Surrogate-model predictions

Q: What does estimated hybrid DFT (HSE06) give for a complex of hydrogen in an interstitial position and iron in an interstitial position in theta-Al2O3 (space group C2/m) (remark: shallow levels aren't counted)?
A: The E(4+/3+) - E_VBM is 0.25 eV.